Estimated by a model fitted to DFT

formula, system, method, remark, Ec − ε(3+/2+) [eV]
monoclinic hafnium oxide, Sn–N defect pair (Sn_Hf–Nᵢ), ML-estimated HSE06, shallow levels aren't counted, 4.5